| formula | symmetry | functional | remark | result |
|---|---|---|---|---|
| a-Al0.88Hf0.12O0.624N0.624 | - | ML-DFT-r2SCAN | a learned potential made the glass | DC dielectric constant 11.2 |
| amorphous 69B2O3–23La2O3–8Al2O3 (mol%) | - | ML-r2SCAN+rVV10 | a learned potential made the glass | elastic modulus (E) 63 GPa |
| SrBeAs2 | P3 | ML-DFT-r2SCAN | - | estimated energy band gap 0.00 eV |
| C7H9N3O4 | P-1 | ML-r2SCAN, quasi-harmonic to first order | - | r2SCAN-calculated average linear thermal expansivity at T = 300 K 21.7 ×10⁻⁶ K⁻¹ |
| amorphous La0.6Si0.4O1.46N0.16 on monolayer MoS2 | - | ML-r2SCAN with hybrid band edges | a learned potential made the glass; this method failed a lab check | CBO (La0.6Si0.4O1.46N0.16 relative to MoS2) 3.39 eV |
| HfNbO4 | I4_1md | ML-r2SCAN, quasi-harmonic to first order | - | r2SCAN-calculated average linear thermal expansivity at T = 300 K 1.8 ×10⁻⁶ K⁻¹ |
| Y3Pd2Zn | P4/mmm | ML-DFT-r2SCAN | - | E_f -0.72 eV per atom |
| Zn2Cu3Sn2Pd2Au2 | Pmmm | ML-DFT-r2SCAN | - | plasma energy ħω_p 6.57 eV |
| K3LiP2O7 | C222_1 | ML-DFT-r2SCAN | - | electron effective mass 0.54 m_e |
| Cu2SrBSe3Cl(100) slab | Pmn2_1 | ML-DFT-r2SCAN | - | E_surf 0.31 J/m2 |
| KNbO3/AgSbO3, strained to LaAl0.75Ga0.25O3 (001) | - | an ML model of a dielectric-dependent hybrid+SOC | this method failed a lab check | CBO (AgSbO3 relative to KNbO3) -1.23 eV |
| CdPtO3 | R-3 | ML-DFT-r2SCAN | - | E_f -0.87 eV per atom |